Surrogate-model predictions

Formula & Method & Remark & W_sep [J/m^2] \\
\hline
P-6m2 MoP(10-10) on Pnma PbBr2(001) & estimated r2SCAN+rVV10 & this method failed a lab check: work of separation & 0.45 \\
I4/mmm In (001) on an I-42m Ag2ZnSnS4 (001) substrate & estimated r2SCAN+rVV10 & this method failed a lab check: work of separation & 0.97 \\
Fm-3m DyH2 (110) on a Cm AlGa3N4 (010) [wurtzite (11-20)] substrate & estimated r2SCAN+rVV10 & this method failed a lab check: work of separation & 1.73 \\
Pm-3m LuPd(110) on Fm-3m La(111) & estimated r2SCAN+rVV10 & - & 2 \\
Fm-3m GdSb(100) on Im-3m Li(111) & estimated r2SCAN+rVV10 & - & 1.69 \\
R-3m HgIn (01-12) on a P4_12_12 SiO2 (100) substrate & estimated r2SCAN+rVV10 & this method failed a lab check: work of separation & 1.55 \\
R-3m RbDyO2 (0001) on a P6_3/mmc CaIn2P2 (0001) substrate & estimated r2SCAN+rVV10 & - & 0.44 \\
Pm-3m TiTc (111) on a Fd-3m LaRh2 (110) substrate & estimated r2SCAN+rVV10 & - & 4.18 \\
Ce(111) on IrO2(101) (rutile structure) & estimated r2SCAN+rVV10 & this method has passed no lab check, and failed one on pairs that react & 5.58 \\
P-62m Pd2Si (0001) on a Fdd2 PdF4 (110) substrate & estimated r2SCAN+rVV10 & this method failed a lab check: work of separation & 3.32 \\
Pm-3m HfIr3(100) on R-3m YOF(0001) & estimated r2SCAN+rVV10 & this method failed a lab check: work of separation & 0.81 \\
Pm-3n Mo3Ge (100) on a F-43m BeSe (110) substrate & estimated r2SCAN+rVV10 & this method failed a lab check: work of separation & 1.27 \\